Surrogate-model predictions

* sapphire (Al2O3), Be–In defect pair (Be_Al–In_Al): surrogate HSE06 hybrid DFT binding energy E_b for (Be_Al–In_Al)[+] from Be_Al[+] + In_Al[0] (isolated defects minus complex) 0.29 eV
* monoclinic HfO2 in P21/c, Ta on Hf's site next to interstitial Na: ML-estimated HSE06 hybrid DFT binding energy E_b for (Ta_Hf–Na_i)[-] from Ta_Hf[-] + Na_i[0] (isolated defects minus complex) 0.45 eV
* β-Ga2O3 in C2/m, Ag–Li defect pair (Ag_Ga–Li_i): ML-estimated HSE06 hybrid DFT binding energy E_b for (Ag_Ga–Li_i)[2+] from Ag_Ga[+] + Li_i[+] (isolated defects minus complex) 0.07 eV
* HfZrO4 in Pc, Li on Zr's site next to Si on Zr's site, an ordered alloy: surrogate HSE06 hybrid DFT binding energy E_b for Fermi level at the host's own trapped hole's level (isolated defects minus complex) 0.81 eV
* 4H-SiC, Ga–Ga defect pair (Ga_C–Ga_Si): estimated HSE06 hybrid DFT binding energy E_b for (Ga_C–Ga_Si)[-] from Ga_C[0] + Ga_Si[-] (isolated defects minus complex) 0.24 eV
* C in Fd-3m, interstitial Cl next to interstitial F: surrogate HSE06 hybrid DFT binding energy E_b for neutral pair from neutral constituents (isolated defects minus complex) 5.35 eV
* monoclinic ZrO2 in P21/c, C on Zr's site next to F on O's site: ML-predicted HSE06 hybrid DFT binding energy E_b for neutral pair from neutral constituents (isolated defects minus complex) 1.57 eV
* diamond cubic Si in Fd-3m, interstitial Mn next to interstitial Mn: estimated HSE06 hybrid DFT binding energy E_b for (Mn_i–Mn_i)[+] from Mn_i[0] + Mn_i[+] (isolated defects minus complex) 1.04 eV
* rutile GeO2 in P42/mnm, In–Sb defect pair (In_Ge–Sb_Ge): ML-estimated HSE06 hybrid DFT binding energy E_b for Fermi level at the valence band maximum (isolated defects minus complex) 0.1 eV
* hexagonal La2O3 in P-3m1, Cl–Cr defect pair (Cl_O–Cr_i): surrogate HSE06 hybrid DFT binding energy E_b for (Cl_O–Cr_i)[-] from Cl_O[0] + Cr_i[-] (isolated defects minus complex) 0.64 eV
* rutile SnO2 in P42/mnm, Ba–Se defect pair (Ba_Sn–Se_O): ML-HSE06 hybrid DFT binding energy E_b for (Ba_Sn–Se_O)[4+] from Ba_Sn[0] + Se_O[4+] (isolated defects minus complex) 4 eV
* hexagonal GaN, P–Y defect pair (P_N–Y_Ga): ML-HSE06 hybrid DFT binding energy E_b for (P_N–Y_Ga)[+] from P_N[+] + Y_Ga[0] (isolated defects minus complex) -0.18 eV
* hexagonal BN, Lu–Be defect pair (Lu_B–Be_i): ML-HSE06 hybrid DFT binding energy E_b for (Lu_B–Be_i)[0] from Lu_B[0] + Be_i[0] (isolated defects minus complex) 1.36 eV
* MgO in Fm-3m, Li–Mn defect pair (Li_Mg–Mn_Mg): ML-predicted HSE06 hybrid DFT binding energy E_b for neutral pair from neutral constituents (isolated defects minus complex) 2.58 eV
* alpha-quartz SiO2 in P3221, Ca on Si's site next to S on O's site: ML-HSE06 hybrid DFT binding energy E_b for (Ca_Si–S_O)[+] from Ca_Si[0] + S_O[+] (isolated defects minus complex) 4.86 eV
* zincblende GaAs in F-43m, Cd–Mg defect pair (Cd_Ga–Mg_Ga): surrogate HSE06 hybrid DFT binding energy E_b for (Cd_Ga–Mg_Ga)[2-] from Cd_Ga[-] + Mg_Ga[-] (isolated defects minus complex) -0.3 eV
* wurtzite AlN in P63mc, Be on Al's site next to Ga on N's site: ML-HSE06 hybrid DFT binding energy E_b for Fermi level at the conduction band minimum (isolated defects minus complex) -0.78 eV
* beta-Si3N4, C–Ga defect pair (C_N–Ga_Si): ML-predicted HSE06 hybrid DFT binding energy E_b for Fermi level in the middle of the gap (isolated defects minus complex) -0.88 eV
* zincblende GaSb, Mg–Cl defect pair (Mg_Ga–Cl_i): surrogate HSE06 hybrid DFT binding energy E_b for (Mg_Ga–Cl_i)[2-] from Mg_Ga[-] + Cl_i[-] (isolated defects minus complex) 0.09 eV
* wurtzite ZnO, Re–Ta defect pair (Re_Zn–Ta_Zn): ML-estimated HSE06 hybrid DFT binding energy E_b for (Re_Zn–Ta_Zn)[6+] from Re_Zn[3+] + Ta_Zn[3+] (isolated defects minus complex) -2.99 eV
* zincblende SiGe in F-43m, Hf–C defect pair (Hf_Si–C_i), an ordered alloy: ML-estimated HSE06 hybrid DFT binding energy E_b for neutral pair from neutral constituents (isolated defects minus complex) 0.56 eV